Estimates, from a fitted model

Columns: ML-estimated band gap [eV]; ML-estimated shear modulus [GPa]; ML-estimated coefficient of linear thermal expansion [10⁻⁶/K]; ML-estimated bulk modulus [GPa]; ML-estimated highest phonon frequency [cm⁻¹]
CaCs2Br4 is 6.48 7.3 35.3 15.0 182
LiI0.6Br0.4 [No. 225] is 6.08 12.9 54.9 22.1 177
Pb0.6Sn0.4Se is 0.10 26.6 20.2 52 51.2
BiMnV0.5As0.5O5 is 2.13 32.4 9.1 67 900
SrAl2GeSe6 is 2.51 19.3 11.4 37.2 398
Rb1.88N0.12F0.48TeCl6 is 2.48 6.7 38.4 13.8 445
VP2S9 is 1.59 9.1 18.1 13.1 689
Li0.57Na0.43AsSe2 is 1.49 12.8 26.1 23.9 319